These notes report only estimates from a machine-learned model of what the named methods would give, not calculations or measurements. Some random noise has been added.

We consider an interstitial Mn atom and a single Na atom replacing Ti on neighbouring sites in tetragonal SrTiO3 (remark: all defects neutral), for which the ML-predicted HSE06 defect-defect binding energy is 4.5 eV.
For the defect in Si (Fd-3m) made by adding interstitial Pd to a dopant-vacancy complex of composition Sb2V (remark: all defects neutral), the binding energy of the added interstitial at the ML-predicted HSE06 level of theory is about 3.27 eV.
The film-substrate work of separation (including relaxation, with the impurity remaining on the surface where it is more stable) for YOF(0001) (rhombohedral oxyfluoride structure) covered first with 1/3 ML of C and then with Pd(001) (remark: this method failed a lab check: a work of adhesion's change between two substrates), according to ML-predicted r2SCAN+rVV10, is about 0.62 J/m2.
Our ML-predicted HSE06 estimate of the incremental interstitial binding energy for the defect in Ge (Fd-3m) made by adding a single Zr interstitial to the dopant-decorated vacancy Te3V (remark: all defects neutral) is 1.5 eV.
The ML-predicted r2SCAN prediction for the minimum segregation energy (interface minus semiconductor interior, at the most favourable site) of an interface between ZrRh3 and Ge(110) containing a single Be atom replacing Ge (remark: an idealized interface) is -1.0 eV.
